# Machine-learning estimates for real and hypothetical materials (not first-principles results)

[ML-HSE06] C22H20F12CaAs4P2 (P-1): predicted E_gap = 4.01 eV
[ML-r2SCAN+rVV10 with HSE06 band edges] Ti(11-20) contact to Bi2Se3 monolayer (remark: this method failed a lab check): φBn = -0.49 eV
[ML-r2SCAN+rVV10] Cs2La2PaS6 (C2/m): predicted E_gap = 0.68 eV
[ML-r2SCAN+rVV10] Ge7H6O4S (P-1): effective mass (holes) = 1.66 m_0
[ML-r2SCAN] Na3Cu4Ge4(321) slab (I-43m): surface formation energy = 0.75 J/m2
[ML-r2SCAN+rVV10] P12H12Br4O2 (C2/c): me* = 1.71 m_0
[ML-r2SCAN with hybrid band edges] amorphous Be2La2O5 on GaN (remark: a learned potential made the glass; this method failed a lab check): ΔEc (Be2La2O5 minus GaN) = 1.91 eV
[ML-r2SCAN+rVV10] CrP4Ir3Se4S3 (P-1): bulk modulus B = 110 GPa
[ML-r2SCAN] Sr2SiO4 (P21/c), (001) surface: ionization potential = 4.34 eV
[ML-HSE06] PH4ZrP7 (P2_1): predicted E_gap = 2.02 eV
[ML-r2SCAN+rVV10] amorphous In-Sn-Al-O (cation ratio In:Sn:Al = 74:18:8) (remark: a learned potential made the glass): material density = 6.61 g/cm³
[ML-r2SCAN+rVV10 with HSE06 band edges] Al(100) contact to TiS3 monolayer (remark: this method failed a lab check): φBn = 0.10 eV
[ML-r2SCAN+rVV10 with HSE06 band edges] cubic NaCl(100) covered by tetragonal TiAl(001) (remark: this method failed a lab check): φBn = 0.97 eV
[ML-r2SCAN and HSE06] lithium aluminum disulfide (Pbcm): electronic part of the relative permittivity (εel) = 4.05
[ML-HSE06 + spin-orbit coupling] AlAs0.875Sb0.125/In0.9375Al0.0625P heterojunction, (001) orientation, at the in-plane lattice constant of GaAs (remark: this method failed a lab check): VBM of AlAs0.875Sb0.125 relative to In0.9375Al0.0625P = 0.12 eV
[ML-r2SCAN+rVV10] In2Se5 homobilayer (parent space group 15) (remark: this method failed a lab check): work of separation = 0.317 J/m2
[ML-r2SCAN] CaY5SiSn2 (P-62m): Drude plasma energy ħΩ_p = 1.70 eV
[ML-RPBE] Li3(O2)2(30-31) slab (P-6m2): adsorption energy of atomic hydrogen at the GGA-RPBE level = -1.17 eV
[ML-r2SCAN with HSE06 band edges] In2O3 (R-3c), B on O's site, in the growth that favours it most (remark: further charges may be stable): E_form (EF at midgap) = 1.54 eV
[ML-r2SCAN+rVV10] amorphous Mg-doped Y2O3 (22 cation % Mg) (remark: a learned potential made the glass): formation energy E_f = -3.61 eV/atom
[ML-r2SCAN+rVV10] amorphous Hf61Ti29La10 oxide (remark: a learned potential made the glass): elastic modulus = 132 GPa
[ML-HSE06 with spin-orbit coupling where it matters, over all directions] Ba11CeZr6MnO27 (C2/m): me* = 7.0 m_0
[ML-r2SCAN] TiTa4Mo5 (P4/mmm): modulus of rigidity (G) = 59 GPa
[ML-r2SCAN with HSE06 band edges] ordered Mg0.75Zn0.25O (P4/mmm), barium on the zinc site (remark: further charges may be stable): (0/+1) charge transition level above the VBM = 0.71 eV
[ML-r2SCAN] ZnHfO3(11-20) slab (R-3c), from the bulk band edges: ionization potential = 7.31 eV
[ML-r2SCAN] Ni3SnGe2 (Immm): modulus of rigidity (G) = 60 GPa
[ML-r2SCAN] amorphous cobalt-iron-yttrium (57 at.% Co, 25 at.% Fe and 18 at.% Y) (remark: a learned potential made the glass; the modulus is about 15% above a fully relaxed glass's): elastic modulus = 102 GPa
[ML-r2SCAN] HfCuZn2 (Cmcm): Drude plasma energy ħΩ_p = 4.24 eV
[ML-HSE06] amorphous Sr-Si-Al-Y-O (cation ratio Sr:Si:Al:Y = 48:29:18:5) (remark: a learned potential made the glass): predicted Eg including tail states = 5.08 eV
[ML-r2SCAN+rVV10, without spin-orbit coupling, over all directions] ordered Cd0.5Zn0.5Se (P-4m2): me* = 0.116 m_0
[ML-HSE06 on a learned potential's paths] La3Ti2O8Cl (C2/c), migration of the chlorine interstitial, ion charge: -1, path: the easiest: migration energy barrier = 0.43 eV
[ML-r2SCAN] FeCo2B(010) slab (Cmcm): surface formation energy = 2.57 J/m2